Surrogate-model predictions

{"formula": "Fm3̄m ThSe(100)/P6̄m2 WC(112̄0)", "xc": "ML-r2SCAN+rVV10", "ideal work of separation (W_sep) [J/m²]": 2.8}
{"formula": "P6/mmm ZrB₂(0001)/P4/mmm CoPt(001)", "xc": "ML-r2SCAN+rVV10", "ideal work of separation (W_sep) [J/m²]": 5.6}
{"formula": "Pa-3 CoS2(100) on Fm-3m KF(100)", "xc": "ML-r2SCAN+rVV10", "remark": "this method failed a lab check: work of separation", "ideal work of separation (W_sep) [J/m²]": 0.3}
{"formula": "Fm3̄m Au(100)/Fm3̄m Ag(111)", "xc": "ML-r2SCAN+rVV10", "ideal work of separation (W_sep) [J/m²]": 2.4}
{"formula": "Cmc2₁ Ag₅SbS₄(010)/P3̄m1 CaMg₂As₂(0001)", "xc": "ML-r2SCAN+rVV10", "ideal work of separation (W_sep) [J/m²]": 0.5}
{"formula": "R3̄c InF₃(0001)/R3̄ ZnTiO₃(0001)", "xc": "ML-r2SCAN+rVV10", "ideal work of separation (W_sep) [J/m²]": 1.2}
{"formula": "F4̄3m ZnSe(110)/I4̄2d MgGeAs₂(100)", "xc": "ML-r2SCAN+rVV10", "ideal work of separation (W_sep) [J/m²]": 0.4}
{"formula": "P6₃22 Ni₃N(101̄1)/Pnma SnSe(100)", "xc": "ML-r2SCAN+rVV10", "remark": "this method failed a lab check: work of separation", "ideal work of separation (W_sep) [J/m²]": 2.3}
{"formula": "Pm3̄m ZrRh₃(111)/P3̄1m SrSb₂O₆(112̄0)", "xc": "ML-r2SCAN+rVV10", "remark": "this method failed a lab check: work of separation", "ideal work of separation (W_sep) [J/m²]": 2.9}
{"formula": "Pm3̄m TiTc(110)/R3̄c LaAlO₃(112̄0)", "xc": "ML-r2SCAN+rVV10", "remark": "this method failed a lab check: work of separation", "ideal work of separation (W_sep) [J/m²]": 2.1}
{"formula": "Pnma ZrPtGe(001)/P6₃/mmc Ti(101̄1)", "xc": "ML-r2SCAN+rVV10", "ideal work of separation (W_sep) [J/m²]": 4.4}
{"formula": "P4₂/mnm IrO₂(101)/Cmcm InPO₄(010)", "xc": "ML-r2SCAN+rVV10", "remark": "this method failed a lab check: work of separation", "ideal work of separation (W_sep) [J/m²]": 0.9}
{"formula": "K(110) on a C-terminated WC(0001) substrate", "xc": "ML-r2SCAN+rVV10", "remark": "this method has passed no lab check, and failed one on pairs that react", "separation work [J/m²]": 1.6}
{"formula": "P6₃/mmc Nb₄AlC₃(0001)/P3̄m1 CaCd₂Sb₂(101̄1)", "xc": "ML-r2SCAN+rVV10", "remark": "this method failed a lab check: work of separation", "ideal work of separation (W_sep) [J/m²]": 2.2}
{"formula": "P4132 Ta3Al2C(100) on P42/mnm RuIn3(001)", "xc": "ML-r2SCAN+rVV10", "remark": "this method failed a lab check: work of separation", "ideal work of separation (W_sep) [J/m²]": 3.2}
{"formula": "Al(111) on RuO2(101) (rutile structure)", "xc": "ML-r2SCAN+rVV10", "remark": "this method has passed no lab check, and failed one on pairs that react", "separation work [J/m²]": 3.8}
{"formula": "Cmcm FeAl₆(001)/Fm3̄m Pt(111)", "xc": "ML-r2SCAN+rVV10", "ideal work of separation (W_sep) [J/m²]": 4.9}
{"formula": "P63/mcm Zr5Si3(10-10) on Im-3m Fe(100)", "xc": "ML-r2SCAN+rVV10", "ideal work of separation (W_sep) [J/m²]": 3.6}
{"formula": "Fm3̄m DyH₂(111)/P6₃/mmc Co(0001)", "xc": "ML-r2SCAN+rVV10", "ideal work of separation (W_sep) [J/m²]": 2.4}
{"formula": "P4bm Ba₂TiSi₂O₈(100)/R3̄m RbTmO₂(101̄1)", "xc": "ML-r2SCAN+rVV10", "ideal work of separation (W_sep) [J/m²]": 0.8}
{"formula": "Im3̄m Cs(100)/Fm3̄m ZrO₂(111)", "xc": "ML-r2SCAN+rVV10", "remark": "this method failed a lab check: work of separation", "ideal work of separation (W_sep) [J/m²]": 0.6}
{"formula": "Fm3̄m Co(110)/Pm3̄m SmRh(100)", "xc": "ML-r2SCAN+rVV10", "ideal work of separation (W_sep) [J/m²]": 4.1}
{"formula": "R-3m CuRhO2(10-14) on Fm-3m CaF2(110)", "xc": "ML-r2SCAN+rVV10", "ideal work of separation (W_sep) [J/m²]": 0.4}
{"formula": "Pm3̄m TiIr₃(110)/Fm3̄m Rb₂O(110)", "xc": "ML-r2SCAN+rVV10", "remark": "this method failed a lab check: work of separation", "ideal work of separation (W_sep) [J/m²]": 1.9}